Estimates, from a fitted model

Each compound, then its ML-estimated C44 [GPa]
Mo3Sn6.5Te0.5 (Im-3m), 57
Pt0.792Ir0.198Pd0.08S2, 35.1
HoAg2Si2, 63
Cl6Se, 4.71
LaAl10Rh2, 71
Mn0.38V0.62, 84
Nb5Pb (P4/mmm), 50
K2NaSmCl6, 9.0
Ga0.08Al0.92, 32.2
LiF0.7H0.3, 52
Ba3P2Br4O18, 17.2
Al0.88Ta0.0784Pd3.04Se0.0016, 93
Gd3InS6, 35.1
Nd2Ti2S7, 41.1
Sc2WSe5, 25.5
cubic Mn0.57Ni0.43 (Fm-3m, no. 225), 95
In0.05Fe2.875Ca0.081Mg0.069Al1.9Si3O12, 93
MnCu3, 82
ordered AgI0.5Cl0.5, 4.01
Fe0.27Ni3.73, 130
Ca3B4H18, 11.2
CrCoRh, 152
Al0.8Y0.2N, 89
BGe0.9Nb0.1O3, 27.0
V0.92Co0.08, 40.9